# Estimates from a network trained on simulations for materials that may not exist

ML-r2SCAN+rVV10 run on amorphous Ta72Cu28 oxide (remark: a learned potential made the glass) finished: formation energy relative to the pure elements = -2.73 eV atom⁻¹
ML-r2SCAN+rVV10 run on orthorhombic AlO₂H(100)/cubic Ag(111) (remark: this method failed a lab check) finished: work of separation = 0.61 J m⁻²
ML-r2SCAN run on monoclinic ScTa(AsO₄)₂(SO₄) (No. 9) finished: E_form = -2.10 eV atom⁻¹
ML-HSE06 run on amorphous Si90La10 oxynitride with 14% N (remark: a learned potential made the glass) finished: estimated electronic gap counting tail states = 4.83 eV